Surrogate-model predictions

Crystal & Method & Ideal work of separation [J m⁻²] \\
\hline
film of Ni3N(0001) (P6322) on CoGe2(111) (Cmce) & ML-r2SCAN+rVV10 & 3.42 \\
film of Ir(100) (Fm-3m) on YPt2(111) (Fd-3m) & ML-r2SCAN+rVV10 & 4.99 \\